Estimates for ideal, clean interfaces

surrogate r2SCAN+rVV10 gives the orthorhombic Nb5B6(010)/hexagonal ZnO(10-10) interface (remark: this method failed a lab check: work of separation) a W_sep of 2.59 J/m2.

surrogate r2SCAN+rVV10 predicts that the fcc Ac(111)/orthorhombic LaYO3(110) interface (remark: this method failed a lab check: work of separation) has a W_sep of 1.25 J/m2.

surrogate r2SCAN+rVV10 gives I4/mmm HfH2(101) on Pm-3m ScPd3(100) a W_sep of 3.19 J/m2.

surrogate r2SCAN+rVV10 gives the cubic MgAu(100)/cubic LaRh2(111) interface a W_sep of 2.42 J/m2.

surrogate r2SCAN+rVV10 gives the cubic Ni3Ge(110)/rhombohedral NaInSe2(10-14) interface (remark: this method failed a lab check: work of separation) a W_sep of 1.83 J/m2.

surrogate r2SCAN+rVV10 gives the cubic Li2S(111)/orthorhombic Ba2ZnBi2(110) interface a W_sep of 0.45 J/m2.

surrogate r2SCAN+rVV10 predicts that the Cu3Au-type PaIr3(111)/tetragonal CuAl2(110) interface has a W_sep of 3.88 J/m2.

surrogate r2SCAN+rVV10 gives C2/m NiPS3(001) on P-4m2 AlInP2(100) [zincblende (110)] a W_sep of 0.33 J/m2.

surrogate r2SCAN+rVV10 gives the trigonal Ag2F(10-10)/cubic InSb(100) interface (remark: this method failed a lab check: work of separation) a W_sep of 1.13 J/m2.

surrogate r2SCAN+rVV10 gives Pd(001)/Co2Si-structured Ni2Si(100) (remark: this method has passed no lab check, and failed one on pairs that react) a W_sep of 3.82 J/m2.

surrogate r2SCAN+rVV10 predicts that the tetragonal Nb4O5(100)/cubic CsHgF3(100) interface (remark: this method failed a lab check: work of separation) has a W_sep of 4.33 J/m2.

surrogate r2SCAN+rVV10 gives the bcc V(110)/rhombohedral CaSnF6(11-20) interface (remark: this method failed a lab check: work of separation) a W_sep of 2.67 J/m2.